# Surrogate-model predictions for known or invented materials

K2AgVSe4 [#70]
functional: ML-r²SCAN+rVV10
vibrational contribution to the free energy at 100 K: 17.0 meV/atom

Ti4OF11 [#5]
functional: ML-r²SCAN+U
vibrational contribution to the free energy at 100 K: 53.5 meV/atom

PbBi2Sn2O9 [Cmc21]
functional: ML-r2SCAN
vibrational contribution to the free energy at 100 K: 55.3 meV/atom

CuMnCrS4 [#74]
functional: ML-r2SCAN
vibrational contribution to the free energy at 100 K: 42.8 meV/atom

Ba2ScIn3Se8 [#157]
functional: ML-r²SCAN+rVV10
vibrational contribution to the free energy at 100 K: 15.7 meV/atom

KCoP3O9 [#188]
functional: ML-r²SCAN+U
vibrational contribution to the free energy at 100 K: 91.0 meV/atom

Ba2FeTiO6 [#225]
functional: ML-r²SCAN+U
vibrational contribution to the free energy at 100 K: 51.2 meV/atom

Ba3Ga3P10S3 [#8]
functional: ML-r²SCAN+rVV10
vibrational contribution to the free energy at 100 K: 39.0 meV/atom

Na3GaS3 [R3m]
functional: ML-r²SCAN+rVV10
vibrational contribution to the free energy at 100 K: 30.0 meV/atom

Mg5Te4S [#160]
functional: ML-r²SCAN+rVV10
vibrational contribution to the free energy at 100 K: 26.2 meV/atom

DyOsB4 [Pbam]
functional: ML-r2SCAN
vibrational contribution to the free energy at 100 K: 84.0 meV/atom

NaScO2 [#141]
functional: ML-r2SCAN
vibrational contribution to the free energy at 100 K: 60.5 meV/atom

BiLaO2(O2) [Cm]
functional: ML-r2SCAN
vibrational contribution to the free energy at 100 K: 52.8 meV/atom

NaGa2Cl7 [#33]
functional: ML-r²SCAN+rVV10
vibrational contribution to the free energy at 100 K: 25.5 meV/atom

MgVCd3As3O14 [#1]
functional: ML-r2SCAN
vibrational contribution to the free energy at 100 K: 68.8 meV/atom

V2InC [#194]
functional: ML-r2SCAN
vibrational contribution to the free energy at 100 K: 56.6 meV/atom

Rb2SeBr4 [I4/mmm]
functional: ML-r²SCAN+rVV10
vibrational contribution to the free energy at 100 K: 4.3 meV/atom

MgPdGa [#189]
functional: ML-r2SCAN
vibrational contribution to the free energy at 100 K: 24.3 meV/atom

TaGa2Si2P6Au2 [#65]
functional: ML-r2SCAN
vibrational contribution to the free energy at 100 K: 40.5 meV/atom

Na4Cu7GeTe8 [Amm2]
functional: ML-r2SCAN
vibrational contribution to the free energy at 100 K: 13.0 meV/atom

YZn3As3 [#66]
functional: ML-r2SCAN
vibrational contribution to the free energy at 100 K: 20.4 meV/atom

Mn3GaO8 [#186]
functional: ML-r2SCAN
vibrational contribution to the free energy at 100 K: 78.9 meV/atom

Sc2Co5Ni5 [P6/mmm]
functional: ML-r2SCAN
vibrational contribution to the free energy at 100 K: 32.4 meV/atom

HoMn3Cu4P5Au2 [C2]
functional: ML-r2SCAN
vibrational contribution to the free energy at 100 K: 29.0 meV/atom